Estimated by a model fitted to DFT

According to ML-HSE06, one Al atom in place of a host Hf atom next to the Mn interstitial in Hf0.5Zr0.5O2 in hafnia's polar orthorhombic form, with Hf and Zr in alternate (001) planes has a binding energy of the +3 complex of 2.25 eV.
At the surrogate HSE06 level, a complex of a fluorine atom occupying a carbon site and nitrogen substituting for silicon in 4H-SiC shows a pair binding energy (F_C(0) + N_Si(-1) → F_C–N_Si(-1)) of 3.17 eV.
At the ML-HSE06 level, a nearest-neighbor pair of interstitial Cr and interstitial Be in zinc-blende AlAs shows a charge-neutral pair binding energy of 0.71 eV.
At the ML-estimated HSE06 level, Ga in place of one Zr atom paired with a Na_Zr substitution in monoclinic ZrO2 shows a binding energy (positive if they attract) (Ga_Zr(0) + Na_Zr(-1) → Ga_Zr–Na_Zr(-1)) of 1.17 eV.